crystal  space group  case  theory  remark  result
Sr2VO(AsO4)2  Cc  300 K  ML-r2SCAN+U  -  isotope-pure lattice thermal conductivity (LTC) 1.58 W/m·K
P-3m1 MgBr2(0001) on P4/nmm LaOF(001)  -  -  ML-r2SCAN+rVV10 with HSE06 band edges  -  E_v(MgBr2) - E_v(LaOF) -1.30 eV
amorphous Al53Si26Ca21 oxide  -  -  ML-r2SCAN+rVV10  a learned potential made the glass  mass density 2.81 g/cm³
amorphous Mg51Y49 oxynitride with 21% N  -  -  an ML model of a learned potential  -  mass density 4.15 g/cm³
gallium tantalate  C2/m  -  ML-r2SCAN meta-GGA  -  conduction-band effective mass 1.55 m_0
Ti6Mn9Cr2FeCo3Os3  Pmm2  -  ML-r2SCAN meta-GGA  -  free-carrier plasma frequency 2.36 eV
Y3TaO7(110)/Bi4Te3(10-14) interface  -  -  ML-r2SCAN+rVV10  this method failed a lab check  interfacial work of separation 0.66 J/m2
amorphous Al40Mg27Ti18Si15 oxide  -  -  ML-HSE06 hybrid DFT  a learned potential made the glass  predicted energy gap including band tails 4.59 eV
RbOH·4H2O  P2_1/c  -  ML-r2SCAN+rVV10  -  compression modulus 22.1 GPa
Rb3Co(CO3)(PO4)  P2_1  -  ML-r2SCAN+U and HSE06  -  ε(0) 6.39
Sc6Sb5Se  C2/m  (131) surface  ML-r2SCAN meta-GGA  -  work function 3.95 eV
non-crystalline B0.54Hf0.46O1.073N0.438  -  -  ML-r2SCAN meta-GGA  a learned potential made the glass  static relative permittivity 12.3
non-crystalline W55C45 (ρ = 1.772 g/cm³)  -  -  ML-r2SCAN+rVV10  a learned potential made the glass  elastic modulus 197 GPa
La3CuSiS7  P6_3  Hf dopant on a La site (HfLa), optimal growth conditions for forming the defect  ML-r2SCAN with HSE06 band edges  further charges may be stable  formation energy ΔE_f with the Fermi level at the center of the bandgap 1.02 eV
TiAsO4  C2/c  -  ML-r2SCAN meta-GGA  -  conduction-band effective mass 2.9 m_0
amorphous Ga52La42Al6 oxide  -  -  ML-r2SCAN+rVV10  a learned potential made the glass  elastic modulus 88 GPa